Estimates for ideal, clean interfaces

We ran ML-predicted r²SCAN+rVV10 on Cmcm CrB(010) on Cmc21 WP2(010) and found that its separation work is 3.07 J/m2.
When MgWO4(010) on In2Ge2O7(010) is calculated with ML-predicted r²SCAN+rVV10, the separation work is 0.75 J/m2.
We ran ML-predicted r²SCAN+rVV10 on Co2FeAl(111) on Sc2O2S(0001) (remark: this method failed a lab check: work of separation) and found that its separation work is 1.33 J/m2.
When CoPt(100) on MgSiAs2(110) is calculated with ML-predicted r²SCAN+rVV10 (remark: this method failed a lab check: work of separation), the separation work is 2.62 J/m2.